Surrogate-model predictions for possibly hypothetical materials (not simulated directly).

We ran ML-r2SCAN+rVV10 with HSE06 band edges on the RbN3(100)/tetragonal ZrO2(101) heterojunction and found that its barrier height for holes going from RbN3 to ZrO2 is 0.7 eV.

We ran ML-r2SCAN+rVV10 with HSE06 band edges on the AlAs(110)/K2PdCl4(001) heterojunction and found that its barrier height for holes going from AlAs to K2PdCl4 is -0.2 eV.

When I4/mmm Nd2O2Te(101) on P4/nmm WO3(001) is calculated with ML-r2SCAN+rVV10 with HSE06 band edges (remark: 4f levels left out), the barrier height for holes going from Nd2O2Te to WO3 is 2.2 eV.

We ran ML-r2SCAN+rVV10 with HSE06 band edges on the BaWO4(101)/Ca3BiN(110) heterojunction and found that its barrier height for holes going from BaWO4 to Ca3BiN is -5.6 eV.

We ran ML-r2SCAN+rVV10 with HSE06 band edges on the CaMg2As2(0001)/KTbS2(0001) heterojunction, coincidence cell 2 (remark: 4f levels left out) and found that its barrier height for holes going from CaMg2As2 to KTbS2 is -0.3 eV.

When the NaBr(100)/InGa3N4(010) [wurtzite (11-20)] heterojunction is calculated with ML-r2SCAN+rVV10 with HSE06 band edges, the barrier height for holes going from NaBr to InGa3N4 is -1.8 eV.

When the CaSc2O4(100)/ScNbO4(010) heterojunction is calculated with ML-r2SCAN+rVV10 with HSE06 band edges, the barrier height for holes going from CaSc2O4 to ScNbO4 is 1.1 eV.

When the MgO(100)/CuGaSe2(110) heterojunction is calculated with ML-r2SCAN+rVV10 with HSE06 band edges, the barrier height for holes going from MgO to CuGaSe2 is -1.5 eV.